# Properties predicted by machine learning for known or invented materials

Crystal; Space group; Theory; Remark; Result
CdTe–Zn₀.₁₈₇₅Cd₀.₈₁₂₅Se₀.₂₅Te₀.₇₅ heterointerface (substrate: InP(001)); -; ML-HSE06+SOC; this method failed a lab check; conduction band lineup (Zn₀.₁₈₇₅Cd₀.₈₁₂₅Se₀.₂₅Te₀.₇₅ measured from CdTe) -0.1 eV
amorphous Hf0.9Ta0.1O1.49N0.37 on 4H-SiC; -; ML-r²SCAN with hybrid band edges; "a learned potential made the glass; this method failed a lab check"; ΔE_c (Hf₀.₉Ta₀.₁O₁.₄₉N₀.₃₇ relative to 4H-SiC) 0.3 eV
CuAu(101) on a X1 oxyorthosilicate-structured La₂SiO₅(−101) substrate; -; ML-r²SCAN+rVV10; this method failed a lab check; reversible work per unit area to separate the interface into two free surfaces 0.9 J/m^2
RuIr₁₂Ga₃; P4/mmm; ML-r2SCAN meta-GGA; -; predicted VBM–CBM gap 0.0 eV